Approximate values from a learned model (not simulated directly).

According to ML-r2SCAN, Mg5TaBe8Tc2Ru3 (P3m1) has a bulk modulus B0 of 127 GPa.
At the ML-r2SCAN with hybrid band edges level, the InAlAs2–a-Hf0.7Sc0.3O1.35N0.34 interface (remark: a learned potential made the glass; this method failed a lab check) shows a CBO (Hf0.7Sc0.3O1.35N0.34 relative to InAlAs2) of 1.47 eV.
At the ML-HSE06 level, KTlGe2Cl6 (C2/c) shows an estimated Eg of 4.18 eV.
According to ML-HSE06 + spin-orbit coupling, the In0.625Al0.375As0.6875Sb0.3125/In0.125Ga0.875Sb heterojunction, strained to InAs (110) (remark: this method failed a lab check) has a conduction band offset (In0.125Ga0.875Sb relative to In0.625Al0.375As0.6875Sb0.3125) of 0.35 eV.
According to ML-HSE06 + spin-orbit coupling, Zn0.4375Cd0.125Mg0.4375S0.6875Te0.3125/InAs0.125P0.875 on InAs(001) (remark: this method failed a lab check) has a conduction band offset (InAs0.125P0.875 relative to Zn0.4375Cd0.125Mg0.4375S0.6875Te0.3125) of -0.63 eV.
At the ML-r2SCAN level, rhombohedral La3Co7Ni2 (No. 166) shows an estimated Eg of 0.00 eV.
At the ML-r2SCAN level, the (010) facet of orthorhombic zirconium cobalt hydride (No. 63) shows a work function Φ of 3.25 eV.
At the ML-HSE06 level, Cu2InVS4 (Ama2) shows an estimated Eg of 1.91 eV.
At the ML-r2SCAN+rVV10 with HSE06 band edges level, the cubic NiMnSb(100)/cubic PbSe(100) interface (remark: this method failed a lab check) shows an n-type Schottky barrier of -0.17 eV.
According to ML-r2SCAN, the (100) facet of tetragonal SnPtO4 (No. 140) has an ionisation energy of 6.95 eV.
At the ML-r2SCAN with HSE06's shift level, amorphous Zn-Si-Y-B-O (cation ratio Zn:Si:Y:B = 41:27:20:12) (remark: a learned potential made the glass; this method failed a lab check) shows an estimated band gap energy by the Tauc method of 4.50 eV.
At the ML-HSE06 level, the (100) surface of YF2 (Pbca) (from the bulk band edges) shows an ionisation energy of 3.79 eV.